Estimates, from a fitted model

InTi₄C₃ (room temperature) — ML-estimated highest phonon frequency: 672 cm⁻¹
Mg₃Cd₀.₈Pd₀.₂N₀.₈₉ (room temperature) — ML-estimated highest phonon frequency: 448 cm⁻¹
Cr₂ZrBrN₃ (room temperature) — ML-estimated highest phonon frequency: 694 cm⁻¹
InAgK₂Cl₆ (room temperature) — ML-estimated highest phonon frequency: 259 cm⁻¹
In₀.₆₉Ga₀.₃₁As (room temperature) — ML-estimated highest phonon frequency: 231 cm⁻¹
Co₂Ca₅SO₁₀ (room temperature) — ML-estimated highest phonon frequency: 927 cm⁻¹
EuO₂ (room temperature) — ML-estimated highest phonon frequency: 570 cm⁻¹